Estimated by a model fitted to DFT

Q: What does surrogate HSE06 give for P on Sn's site next to interstitial Na in rutile SnO2 (P42/mnm)?
A: The binding energy Eb ((P_{Sn}–Naᵢ)•• formed from P_{Sn}• + Naᵢ•, positive means attraction) is -0.01 eV.

Task: estimate the surrogate HSE06 result for substitutional Nb on the Ga site next to substitutional Ta on the Ga site in monoclinic gallium sesquioxide.
Answer: binding energy Eb (EF at the CBM, positive means attraction) 0.29 eV

Q: What does ML-HSE06 give for substitutional Si on the La site next to interstitial Li in A-type lanthanum sesquioxide?
A: The binding energy Eb ((Si_{La}–Liᵢ)•• formed from Si_{La}• + Liᵢ•, positive means attraction) is 0.43 eV.

Task: estimate the ML-predicted HSE06 result for substitutional Br on the As site next to substitutional F on the As site in zinc-blende gallium monoarsenide (F-43m, no. 216).
Answer: binding energy Eb ((Br_{As}–F_{As})× formed from Br_{As}× + F_{As}×, positive means attraction) 1.31 eV

Task: estimate the ML-estimated HSE06 result for substitutional C on the Ga site next to substitutional F on the N site in wurtzite gallium mononitride.
Answer: binding energy Eb ((C_{Ga}–F_{N})• formed from C_{Ga}• + F_{N}×, positive means attraction) 2.09 eV

Q: What does estimated HSE06 give for substitutional In on the Be site next to interstitial F in wurtzite beryllium monoxide?
A: The binding energy Eb (neutral pair from neutral constituents, positive means attraction) is 6.78 eV.

Q: What does ML-predicted HSE06 give for substitutional As on the Hf site next to substitutional W on the Hf site in monoclinic hafnium(IV) oxide?
A: The binding energy Eb ((As_{Hf}–W_{Hf})′ formed from As_{Hf}′ + W_{Hf}×, positive means attraction) is 0.1 eV.

Q: What does ML-predicted HSE06 give for Hf on Al's site next to Sn on Al's site in alpha-Al2O3 (R-3c)?
A: The binding energy Eb ((Hf_{Al}–Sn_{Al})′ formed from Hf_{Al}× + Sn_{Al}′, positive means attraction) is 1.24 eV.

Task: estimate the ML-estimated HSE06 result for substitutional As on the N site next to substitutional B on the Al site in wurtzite aluminium nitride (P6₃mc, no. 186).
Answer: binding energy Eb ((As_{N}–B_{Al})••• formed from As_{N}•• + B_{Al}•, positive means attraction) 2.03 eV

Task: estimate the ML-HSE06 result for substitutional Lu on the Zn site next to substitutional Ti on the In site in indium gallium zinc oxide (InGaZnO₄) (P2/m, no. 10) (modeled as an ordered alloy).
Answer: binding energy Eb (neutral pair from neutral constituents, positive means attraction) -0.13 eV

Task: estimate the ML-predicted HSE06 result for Al on B's site next to O on N's site in h-BN (P63/mmc).
Answer: binding energy Eb (neutral pair from neutral constituents, positive means attraction) 2.38 eV

Task: estimate the surrogate HSE06 result for a Si monovacancy next to interstitial H in alpha-quartz silicon(IV) oxide (P3₂21, no. 154).
Answer: binding energy Eb ((V_{Si}–Hᵢ)× formed from V_{Si}′ + Hᵢ•, positive means attraction) 3.61 eV

Task: estimate the ML-HSE06 result for In on Zn's site next to interstitial Fe in wurtzite ZnO (P63mc).
Answer: binding energy Eb ((In_{Zn}–Feᵢ)• formed from In_{Zn}• + Feᵢ×, positive means attraction) -0.02 eV

Task: estimate the ML-estimated HSE06 result for substitutional Mg on the Zr site next to substitutional Si on the Zr site in ordered Hf₀.₅Zr₀.₅O₂ (Pc, no. 7) (modeled as an ordered alloy).
Answer: binding energy Eb (neutral pair from neutral constituents, positive means attraction) 1.41 eV

Q: What does ML-predicted HSE06 give for substitutional As on the Mo site next to interstitial O in 2H-moly disulfide?
A: The binding energy Eb ((As_{Mo}–Oᵢ)• formed from As_{Mo}• + Oᵢ×, positive means attraction) is 0.2 eV.

Task: estimate the ML-HSE06 result for Mg on In's site next to W on In's site in zinc-blende InP (F-43m).
Answer: binding energy Eb ((Mg_{In}–W_{In})× formed from Mg_{In}′ + W_{In}•, positive means attraction) 0.31 eV